{"compound": "film of cubic CoGa(111) on tetragonal CdZnTe₂(001) [zincblende (100)]", "method": "ML-r²SCAN+rVV10 with HSE06 band edges", "remark": "this method failed a lab check", "ΦBn [eV]": 0.74}
{"compound": "film of hexagonal Co(0001) on rhombohedral NiCl₂(0001)", "method": "ML-r²SCAN+rVV10 with HSE06 band edges", "remark": "this method failed a lab check", "ΦBn [eV]": 1.15}
{"compound": "film of cubic CoSi₂(110) on cubic ZrO₂(111)", "method": "ML-r²SCAN+rVV10 with HSE06 band edges", "remark": "this method failed a lab check", "ΦBn [eV]": 1.32}
{"compound": "P63/mmc Ho(10-11) on P63mc CdSe(10-10), fit 3", "method": "ML-r²SCAN+rVV10 with HSE06 band edges", "remark": "this method failed a lab check; 4f levels left out", "ΦBn [eV]": -0.26}